Surrogate-model predictions

At the estimated r2SCAN+rVV10 level, the hexagonal LaZn$_5$(10$\bar{1}$0)/hexagonal close-packed Lu(10$\bar{1}$0) interface shows a W$_{sep}$ of 3 J m-2.

At the estimated r2SCAN+rVV10 level, I4/mmm In(101) on R-3m As(0001) shows a W$_{sep}$ of 0.5 J m-2.

At the estimated r2SCAN+rVV10 level, Fm-3m PtIn2(111) on P6/mmm ZrB2(10-11) shows a W$_{sep}$ of 1.9 J m-2.

At the estimated r2SCAN+rVV10 level, the rhombohedral LiRhO$_2$(10$\bar{1}$4)/tetragonal MgF$_2$(100) interface shows a W$_{sep}$ of 0.9 J m-2.

According to estimated r2SCAN+rVV10, Fm-3m ScS(100) on Fm-3m VN(100) has a W$_{sep}$ of 1.3 J m-2.

At the estimated r2SCAN+rVV10 level, Pnma Ni2Ge(100) on R-3c NdAlO3(01-12) (remark: this method failed a lab check: work of separation) shows a W$_{sep}$ of 1.5 J m-2.

At the estimated r2SCAN+rVV10 level, I4/mmm In(110) on P3221 SiO2(10-11) (remark: this method failed a lab check: work of separation) shows a W$_{sep}$ of 1.5 J m-2.

At the estimated r2SCAN+rVV10 level, the cubic LaCd(100)/cubic Ge(110) interface (remark: this method failed a lab check: work of separation) shows a W$_{sep}$ of 2.7 J m-2.

At the estimated r2SCAN+rVV10 level, the hexagonal close-packed Os(10$\bar{1}$1)/cubic ScNiBi(110) interface (remark: this method failed a lab check: work of separation) shows a W$_{sep}$ of 3.4 J m-2.

According to estimated r2SCAN+rVV10, Pm-3m TiIr3(110) on Fd-3m HfMo2(110) has a W$_{sep}$ of 6.5 J m-2.

At the estimated r2SCAN+rVV10 level, I-42d CdSnP2(110) on Cmcm AgCuS(010) shows a W$_{sep}$ of 0.9 J m-2.

According to estimated r2SCAN+rVV10, the D03 LaMg$_3$(110)/bcc Cr(110) interface has a W$_{sep}$ of 2.7 J m-2.

According to estimated r2SCAN+rVV10, the body-centered cubic Na(110)/cubic VH$_2$(111) interface has a W$_{sep}$ of 0.9 J m-2.

At the estimated r2SCAN+rVV10 level, the monoclinic Co$_2$Al$_9$(001)/tetragonal CuAu(001) interface shows a W$_{sep}$ of 3.4 J m-2.

According to estimated r2SCAN+rVV10, the rhombohedral Bi(01$\bar{1}$2)/trigonal BeF$_2$(10$\bar{1}$1) interface (remark: this method failed a lab check: work of separation) has a W$_{sep}$ of 0.3 J m-2.

According to estimated r2SCAN+rVV10, the NaCl-type PaN(111)/trigonal SrMg$_2$Bi$_2$(0001) interface (remark: this method failed a lab check: work of separation) has a W$_{sep}$ of 1.6 J m-2.